{"formula": "Na₄Gd₂O", "sg": "P4/nmm, tetragonal", "case": "(113)-oriented surface", "xc": "ML-r²SCAN", "work function [eV]": 2.8}
{"formula": "In₂TaSbSe₄", "sg": "I-4m2, tetragonal", "case": "neutral vacant tantalum site (VTa), under tantalum-rich conditions", "xc": "ML-r2SCAN+rVV10", "formation energy [eV]": 1.7}
{"formula": "ScVFe", "sg": "Imma, orthorhombic", "case": "(121)-oriented surface", "xc": "ML-RPBE", "adsorption energy of H by RPBE [eV]": -0.9}
{"formula": "La2Ni3 on GaSb(001)", "xc": "ML-r2SCAN with HSE06 band edges", "remark": "this method failed a lab check", "electron barrier [eV]": 0.1}
{"formula": "Bi₂MgTiO₆ (bismuth magnesium titanate)", "sg": "P2₁/c, monoclinic", "xc": "ML-r²SCAN", "mean electron effective mass [m_e]": 1.0}
{"formula": "Au₃GdO₆", "sg": "R32, rhombohedral", "xc": "ML-r²SCAN", "formation energy [eV/atom]": -1.0}
{"formula": "ZrCr₂O₈", "sg": "P-31c, trigonal", "xc": "ML-HSE06", "estimated band gap [eV]": 3.4}
{"formula": "Ra₂MnReO₆", "sg": "P2₁/c, monoclinic", "case": "(011)-oriented surface", "xc": "ML-r²SCAN", "work function [eV]": 2.3}
{"formula": "Mg(10-10)/ZrSe₂ monolayer", "xc": "ML-r2SCAN+rVV10", "unrelaxed work of separation [J/m²]": 0.8}
{"formula": "Zr₄AgZn₃", "sg": "P4/mmm, tetragonal", "xc": "ML-r²SCAN", "estimated band gap [eV]": 0.0}
{"formula": "a-SiO₂/a-HfO₂ heterostructure with a ternary oxide interlayer of 75 cation% Sc and 25 cation% P", "xc": "ML-r²SCAN", "remark": "a learned potential made the glass; this method failed a lab check; the HfO2 is largely crystalline", "threshold shift [V]": -0.20}
{"formula": "Rh", "sg": "Fm-3m", "case": "dilute Ga solute", "xc": "ML-r²SCAN", "heat of solution from its element [eV]": -1.2}
{"formula": "trigonal Sc₂C(0001)/cubic InSb(100) interface", "xc": "ML-r2SCAN+rVV10 with HSE06 band edges", "remark": "this method failed a lab check", "electron barrier [eV]": -0.2}
{"formula": "H₃₂C₂₅N₁₈O₅", "sg": "Pbca, orthorhombic", "case": "(001)-oriented surface", "xc": "ML-r2SCAN+rVV10", "ionization energy [eV]": 5.8}
{"formula": "BaEr2CoO5", "sg": "Pnma", "xc": "ML-r2SCAN+U", "mean electron effective mass [m_e]": 7}
{"formula": "Sr₂Al₂O₅", "sg": "P1, triclinic", "xc": "ML-HSE06", "electronic permittivity": 2.9}